Predictions of a model fitted to DFT for materials that may not exist (not first-principles results).

formula, space group, theory, density ρ [g/cm3]
BaSr2Tc3O9, P63/mmc, ML-DFT-HSE06, 6.50
tetragonal InPt₄CuGe, P4/mmm, ML-DFT-r2SCAN, 15.4
monoclinic SiS₃, P2₁/c, ML-r2SCAN+rVV10, 2.14
Cr2PtSe5, Cmc21, ML-r2SCAN+U+rVV10, 6.89